Surrogate-model predictions

ML-estimated HSE06 gives the nearest-neighbour configuration of an extra Ni atom between lattice sites and the Sc-on-Hf substitution in monoclinic HfO2 (P21/c) (remark: shallow levels aren't counted) a 0/-1 level relative to the VBM of 3.58 eV.
ML-HSE06 gives the K_Ga-Cl_i pair in zinc-blende GaAs a binding energy when E_F lies at mid-gap of 1.14 eV.
estimated HSE06 predicts that the As_C-F_C complex in 4H-SiC has a binding energy in the neutral charge state of 1.82 eV.
ML-estimated HSE06 predicts that a vacancy of Si next to interstitial C in diamond cubic Si (Fd-3m) has a stabilization energy of the pair in v_Si(0) + C_i(+1) → v_Si–C_i(+1) of 3.17 eV.
surrogate HSE06 predicts that the Fe-on-Ga substitution as a nearest neighbour of the Hf_Ga substitutional defect in monoclinic Ga2O3 has a binding energy (positive if they attract) (between neutral defects) of 1 eV.
estimated HSE06 predicts that a complex of an Al atom occupying a Si site and Li in place of one Si atom in low quartz (SiO2) has an energy gain upon Al_Si(-1) + Li_Si(+1) → Al_Si–Li_Si(0) of 1.9 eV.
ML-HSE06 predicts that Be at an Al site paired with a Fe interstitial in α-Al2O3 (R-3c) has a complex binding energy, Be_Al(-1) + Fe_i(+2) → Be_Al–Fe_i(+1) of 1.82 eV.
ML-estimated HSE06 predicts that yttrium at a gallium site beside a beryllium atom occupying a gallium site in wurtzite GaN has a binding energy (positive if they attract) (Be_Ga(-1) + Y_Ga(0) → Be_Ga–Y_Ga(-1)) of 0.2 eV.
ML-HSE06 gives Bi occupying one Ge site adjacent to one O atom in an interstitial position in alpha-Ge a binding energy in the neutral charge state of 0.01 eV.
surrogate HSE06 predicts that a Mn_i interstitial beside rhenium on the titanium site in rutile TiO2 (remark: shallow levels aren't counted) has an energy of the 0/-1 transition below the conduction band bottom of 0.13 eV.
surrogate HSE06 predicts that the Al_Si-Nb_Si complex in ZrSiO4 (I41/amd) has a binding energy, neutral complex from neutral partners of 4.42 eV.
ML-HSE06 gives a nearest-neighbor pair of a Zn atom occupying a Zr site and C replacing an O atom in Hf0.5Zr0.5O2 in hafnia's polar orthorhombic form, with Hf and Zr in alternate (001) planes (remark: shallow levels aren't counted) a +4/+2 ionization level above the VBM of 2.66 eV.
ML-estimated HSE06 predicts that the C_O-Ni_Zr pair in monoclinic ZrO2 has a binding energy (positive if they attract) (C_O(+3) + Ni_Zr(-2) → C_O–Ni_Zr(+1)) of 3.14 eV.